Predictions of a model fitted to DFT:

Mg2MnO8Ti3 in P2_13 / ML-r2SCAN / CBM effective mass 5.6 m_0
Rb2Ni(B4O2S2)2·2H2O in P21/c / ML-r2SCAN+rVV10 / CBM effective mass 8.7 m_0
Al2InLa3O9 in P-3m1 / ML-r2SCAN / CBM effective mass 0.82 m_0
YH5C6O8 in P-1 / ML-r2SCAN+rVV10 / CBM effective mass 4.3 m_0
Al2SrTe4 in Cccm / ML-r2SCAN+rVV10 / CBM effective mass 0.33 m_0
C6H10N18O2 in P-1 / ML-r2SCAN+rVV10 / CBM effective mass 8.7 m_0
CsCuF6In in P2_1/c / ML-r2SCAN / CBM effective mass 19.3 m_0
Cl2OPt in P6_3/m / ML-r2SCAN+rVV10 / CBM effective mass 1.98 m_0
BiBr2O2Y in P4mm / ML-r2SCAN+rVV10 / CBM effective mass 0.37 m_0
FeLiSe2 in Pna2_1 / ML-r2SCAN+rVV10 / CBM effective mass 5.8 m_0
SrCuTiSe3 in Cmcm / ML-r2SCAN / CBM effective mass 1.43 m_0
C8Cl7N13S8Th10 in P321 / ML-r2SCAN+rVV10 / CBM effective mass 6.9 m_0